KNdMgSe4 (potassium neodymium magnesium selenide) (space group P31m, trigonal) was studied in ML-r2SCAN+rVV10, where its electron effective mass equals 0.47 mₑ.
YScAl6C6 (space group P-1) was studied in ML-r2SCAN, where its electron effective mass equals 0.44 mₑ.
pyrochlore Sc2Ge2O7 was studied in ML-r2SCAN+U, where its electron effective mass equals 2.47 mₑ.
Ge2MoO7 (space group P21/m, monoclinic) was studied in ML-r2SCAN+rVV10, where its electron effective mass equals 1.44 mₑ.
SrS2F10 (space group C2/c) was studied in ML-r2SCAN+rVV10, where its electron effective mass equals 3.5 mₑ.
Within ML-HSE06 with spin-orbit coupling where it matters, over all directions, Ca2ZnMnSe4 (calcium zinc manganese selenide) (space group P42/m, tetragonal) is found to have an electron effective mass of 0.51 mₑ.
UO2Cl2 (space group Pnma, orthorhombic) was studied in ML-r2SCAN, where its electron effective mass equals 31 mₑ.
Within ML-r2SCAN, Li6O5PI (space group F-43m, cubic) is found to have an electron effective mass of 0.48 mₑ.
Within ML-r2SCAN, GaTiY2RaClO11 (space group P312, trigonal) is found to have an electron effective mass of 1.37 mₑ.
Within ML-r2SCAN, SnAsO5H (space group P-1, triclinic) is found to have an electron effective mass of 0.41 mₑ.
Gd2Si2O7 (space group Fd-3m, cubic) was studied in ML-r2SCAN, where its electron effective mass equals 4.3 mₑ.
RbF·H2O (space group Pmma, orthorhombic) was studied in ML-r2SCAN, where its electron effective mass equals 0.50 mₑ.
Bi2MoO6 (bismuth molybdenum oxide) (space group P42/mnm, tetragonal) was studied in ML-r2SCAN, where its electron effective mass equals 0.71 mₑ.
Within ML-r2SCAN+rVV10, MgMoO3·H2O (space group P21/c, monoclinic) is found to have an electron effective mass of 3.4 mₑ.
NiBaSb2O7 (space group C2/m, monoclinic) was studied in ML-r2SCAN, where its electron effective mass equals 0.39 mₑ.
Mo6Bi3Cu3SO25 (space group P-1, triclinic) was studied in ML-r2SCAN, where its electron effective mass equals 14.4 mₑ.